Estimates for ideal, clean interfaces

the Pa(101) (I4/mmm)/Pt₂B(10-10) (P6₃/mmc) interface was studied in ML-predicted r2SCAN+rVV10, where its work per unit area to separate the interface into two free surfaces equals 4.83 J/m2.
Within ML-predicted r2SCAN+rVV10, Os(0001) on SrVO3(110) (cubic perovskite structure) (remark: this method has passed no lab check, and failed one on pairs that react) is found to have a reversible work per unit area to separate the interface into two free surfaces of 1.42 J/m2.
the LiPb(10-11) (R-3m)/ZnV₂O₆(201) (C2/m) interface was studied in ML-predicted r2SCAN+rVV10 (remark: this method failed a lab check: work of separation), where its work per unit area to separate the interface into two free surfaces equals 1.99 J/m2.
the Pt(110) (Fm-3m)/MoN(10-10) (P6₃mc) interface was studied in ML-predicted r2SCAN+rVV10, where its work per unit area to separate the interface into two free surfaces equals 3.81 J/m2.
AgMg(110) deposited on TiAl-ended Ti₃AlN(111) was studied in ML-predicted r2SCAN+rVV10 (remark: this method has passed no lab check, and failed one on pairs that react), where its reversible work per unit area to separate the interface into two free surfaces equals 2.63 J/m2.
the Bi₂Te₂S(0001) (R-3m)/MgBr₂(0001) (P-3m1) interface was studied in ML-predicted r2SCAN+rVV10, where its work per unit area to separate the interface into two free surfaces equals 0.18 J/m2.
F-43m LiAlSi(100) on P63/mmc LaSeF(10-10) was studied in ML-predicted r2SCAN+rVV10, where its work per unit area to separate the interface into two free surfaces equals 1.14 J/m2.
the Cu₂GeTe₃(010) (Imm2)/Ti₃Se₄(10-10) (P6₃/m) interface was studied in ML-predicted r2SCAN+rVV10, where its work per unit area to separate the interface into two free surfaces equals 0.89 J/m2.
Within ML-predicted r2SCAN+rVV10, the Ag₂O(110) (Pn-3m)/InS(100) (Pnnm) interface is found to have a work per unit area to separate the interface into two free surfaces of 0.83 J/m2.
P63/mmc Er(10-11) on P63/mcm Zr5Al3C(10-11) was studied in ML-predicted r2SCAN+rVV10, where its work per unit area to separate the interface into two free surfaces equals 2.95 J/m2.
Within ML-predicted r2SCAN+rVV10, the SrSn₂As₂(0001) (R-3m)/Mo₃Ge(100) (Pm-3n) interface is found to have a work per unit area to separate the interface into two free surfaces of 2.24 J/m2.
the TaO₂(110) (P4₂/mnm)/NdSe(100) (Fm-3m) interface was studied in ML-predicted r2SCAN+rVV10, where its work per unit area to separate the interface into two free surfaces equals 1.58 J/m2.
Within ML-predicted r2SCAN+rVV10, the Fe₃Si(111) (Fm-3m)/TaAs₂(10-1) (C2/m) interface is found to have a work per unit area to separate the interface into two free surfaces of 2.7 J/m2.
Within ML-predicted r2SCAN+rVV10, the LaMg₃(110) (Fm-3m)/TiRu(110) (Pm-3m) interface is found to have a work per unit area to separate the interface into two free surfaces of 2.98 J/m2.
Within ML-predicted r2SCAN+rVV10, the ScS(100) (Fm-3m)/BaCu₄S₃(010) (Cmcm) interface (remark: this method failed a lab check: work of separation) is found to have a work per unit area to separate the interface into two free surfaces of 0.45 J/m2.
Pm-3m CuAu3(111) on P63/mmc Hf(0001) was studied in ML-predicted r2SCAN+rVV10, where its work per unit area to separate the interface into two free surfaces equals 3.98 J/m2.
the Ta₂GaC(0001) (P6₃/mmc)/V₂Se₉(110) (C2/c) interface was studied in ML-predicted r2SCAN+rVV10 (remark: this method failed a lab check: work of separation), where its work per unit area to separate the interface into two free surfaces equals 3.2 J/m2.
the NbN(10-11) (P-6m2)/RbSmSe₂(0001) (R-3m) interface was studied in ML-predicted r2SCAN+rVV10 (remark: this method failed a lab check: work of separation), where its work per unit area to separate the interface into two free surfaces equals 0.4 J/m2.
the Be(0001) (P6₃/mmc)/MnAl(001) (P4/mmm) interface was studied in ML-predicted r2SCAN+rVV10, where its work per unit area to separate the interface into two free surfaces equals 3.73 J/m2.
Within ML-predicted r2SCAN+rVV10, Fm-3m AcH2(110) on Fm-3m VN(100) is found to have a work per unit area to separate the interface into two free surfaces of 1.45 J/m2.
Pmmn RuB2(001) on P-4m2 InGaSb2(100) [zincblende (110)] was studied in ML-predicted r2SCAN+rVV10 (remark: this method failed a lab check: work of separation), where its work per unit area to separate the interface into two free surfaces equals 2.17 J/m2.
R-3m MoB2(10-11) on C2/m BiSe2(100) was studied in ML-predicted r2SCAN+rVV10 (remark: this method failed a lab check: work of separation), where its work per unit area to separate the interface into two free surfaces equals 2.67 J/m2.
Within ML-predicted r2SCAN+rVV10, P63/mmc Cd(0001) on Cmc21 Al4CO4(110) (remark: this method failed a lab check: work of separation) is found to have a work per unit area to separate the interface into two free surfaces of 0.46 J/m2.
the InSb(100) (F-43m)/Mg₂NF(001) (I4₁/amd) interface was studied in ML-predicted r2SCAN+rVV10, where its work per unit area to separate the interface into two free surfaces equals 0.65 J/m2.